Ba3Sc2Ge4O14 [C2], (101) surface, from the bulk band edges
functional: ML-r2SCAN
ionization energy: 6.44 eV

CoSi(100) on RuGe(110)
functional: ML-r²SCAN+rVV10
remark: this method failed a lab check
work of interfacial separation: 3.32 J m⁻²

CaGd4O7 [P-1]
functional: ML-r2SCAN
electron effective mass m*: 1.47 mₑ

Ba3PtBO2Br [P4/nmm], (001) surface plane
functional: ML-r²SCAN+rVV10
WF: 2.30 eV